Estimates for ideal, clean interfaces

Q: What does ML-predicted r2SCAN+rVV10 give for P-3m1 Ta2C(0001) on P4/nmm SnO(001) (remark: this method failed a lab check: work of separation)?
A: The ideal work of separation is 1.77 J/m².

Q: What does ML-predicted r2SCAN+rVV10 give for a Cs (100) (Im-3m)/GaN (10-10) (P6_3mc) junction (remark: this method failed a lab check: work of separation)?
A: The ideal work of separation is 0.83 J/m².

Task: estimate the ML-predicted r2SCAN+rVV10 result for Fm-3m Al(100) on I-42d CuGaSe2(110) (remark: this method failed a lab check: work of separation).
Answer: ideal work of separation 0.93 J/m²

Q: What does ML-predicted r2SCAN+rVV10 give for an ErSb (100) (Fm-3m)/MgB4 (101) (Pnma) junction (remark: this method failed a lab check: work of separation)?
A: The ideal work of separation is 1.47 J/m².